These calculated values have been blurred a little, so none is exact.

We consider vacancy-mediated Na diffusion on the Zn sublattice in zinc monoxide (3- charge state) (remark: The guest and the vacancy have formal charges of one sign, so they may repel, and be kept together only by the definition), for which the approximate r2SCAN barrier to migration along the (0 0 1) plane is about 1.35 eV.
System: F migration by the vacancy mechanism in La2O3 (P-3m1, hexagonal, on O's site, paired with a vacancy of O, charge +1) (remark: At the highest saddle the closed shell isn't the lowest electronic state; In r2SCAN a state with 2 unpaired electrons is lower at the lowest form or the saddle, and no path was calculated in it); functional: approximate HSE06; barrier to migration along the (0 0 1) plane: about 1.6 eV.
In approximate r2SCAN, the migration energy along at least the [0 1 1] direction associated with C_i migration in fluorite-type cobalt disilicide (remark: The final single points moved r2SCAN's barrier by -0.31 eV, so it depends on the k-points, or on which electronic state a run finds; In r2SCAN a form with the displaced host atom further from the guest, or the host further rearranged, lies up to 0.5 eV below the lowest compact form) is about 1.2 eV.
The approximate r2SCAN number for the migration energy along [0 1 0] of Au migration by the interstitial mechanism in Al2O3 (C2/m, θ-phase, charge +1) is about 0.07 eV.
The barrier to migration along the (0 0 1) plane obtained with approximate HSE06 for Zn_i migration in wurtzite beryllium monoxide (2+ charge state) is 0.8 eV.
If approximate r2SCAN is used for Co_i migration in hexagonal lanthanum sesquioxide (1+ charge state, unpaired electrons: 2), the resulting barrier to migration along the (0 0 1) plane is about 0.99 eV.
The barrier to long-range migration in three dimensions that approximate r2SCAN assigns to K_i migration in indium monophosphide (1+ charge state) is 1.69 eV.
With approximate r2SCAN, the barrier to migration along the (0 0 1) plane for Sn_i migration in bulk 2H-moly disulfide (neutral charge state, unpaired electrons: 2) (remark: r2SCAN's barrier changed by -0.24 eV from the smaller supercell to the larger, so it may not be converged in the cell's size; In r2SCAN, at the lowest form, 2.0 electrons are in levels that lie above the host's conduction edge or under 0.15 eV below it, so they may be the host's, and the defect may not hold this charge there; In r2SCAN, at the highest saddle, 1.0 electrons are in levels that lie above the host's conduction edge or under 0.15 eV below it, so they may be the host's, and the defect may not hold this charge there; If the spin changes on the way, to 0 unpaired electrons, the barrier in r2SCAN could be as low as 0.82 eV) is about 0.6 eV.
Note on vacancy-mediated F diffusion on the O sublattice in magnesium monoxide (3+ charge state) (remark: The guest and the vacancy have formal charges of one sign, so they may repel, and be kept together only by the definition): barrier to long-range migration in three dimensions with approximate HSE06 is 1.53 eV.
